Machine-learning estimates, not calculations

crystal; symmetry; case; functional; result
CuAu-I ordered In0.5Ga0.5As; -; Te(As)-Be(In) pair, ordered alloy structure; surrogate HSE06; binding energy (positive if they attract) (between neutral defects) 1.08 eV
HfZrO4; Pc; Al on Hf's site next to interstitial Co, an ordered alloy; ML-predicted HSE06; binding energy (positive if they attract) (Fermi level at the conduction band's bottom) 0.36 eV